Surrogate-model predictions

Task: estimate the estimated HSE06 hybrid DFT result for Fe on Al's site next to Re on Al's site in wurtzite AlN in P63mc (remark: shallow levels aren't counted).
Answer: transition level above valence band (0/-1) 3.69 eV

Q: What does estimated HSE06 hybrid DFT give for the (Na_i–P_Si) defect complex in alpha-quartz silicon(IV) oxide?
A: The binding energy (positive if they attract) (P_Si(-1) + Na_i(-1) → P_Si–Na_i(-2)) is 0.53 eV.

Q: What does ML-estimated HSE06 hybrid DFT give for the (V_Hf–Li_Hf) defect complex in ferroelectric orthorhombic hafnium(IV) oxide?
A: The binding energy (positive if they attract) (Li_Hf(-3) + v_Hf(-2) → Li_Hf–v_Hf(-5)) is 0.02 eV.

Q: What does ML-predicted HSE06 hybrid DFT give for the (I_O–Hf_Y) defect complex in cubic yttrium sesquioxide?
A: The binding energy (positive if they attract) (Hf_Y(+1) + I_O(+3) → Hf_Y–I_O(+4)) is -0.44 eV.

Task: estimate the surrogate HSE06 hybrid DFT result for the (Si_C–Mg_C) defect complex in 4H-carborundum (remark: shallow levels aren't counted).
Answer: transition level above valence band (+2/+1) 0.76 eV

Task: estimate the ML-estimated HSE06 hybrid DFT result for interstitial C next to interstitial Cr in diamond cubic Si in Fd-3m.
Answer: binding energy (positive if they attract) (C_i(0) + Cr_i(+1) → C_i–Cr_i(+1)) 1.31 eV

Q: What does ML-predicted HSE06 hybrid DFT give for the (V_Sn–Ag_Sn) defect complex in rutile tin(IV) oxide?
A: The binding energy (positive if they attract) (between neutral defects) is 2.16 eV.

Q: What does estimated HSE06 hybrid DFT give for Ga on Al's site next to Li on Al's site in alpha-Al2O3 in R-3c?
A: The binding energy (positive if they attract) (Ga_Al(0) + Li_Al(+2) → Ga_Al–Li_Al(+2)) is -0.04 eV.

Task: estimate the ML-estimated HSE06 hybrid DFT result for the (N_i–V_Si) defect complex in sinoite (disilicon dinitride oxide) (remark: shallow levels aren't counted).
Answer: transition level below conduction band (-3/-4) 1.03 eV

Task: estimate the estimated HSE06 hybrid DFT result for the (C_i–V_O) defect complex in beta-gallium sesquioxide in No. 12 (remark: shallow levels aren't counted).
Answer: transition level above valence band (+1/0) 3.2 eV

Q: What does ML-estimated HSE06 hybrid DFT give for the (Cu_i–Zr_La) defect complex in hexagonal lanthanum sesquioxide?
A: The binding energy (positive if they attract) (between neutral defects) is 1.23 eV.

Q: What does surrogate HSE06 hybrid DFT give for Pd hopping between interstitial positions in zirconium(IV) silicate in No. 141 (zircon-type, charge state +1)?
A: The migration barrier is 0.41 eV.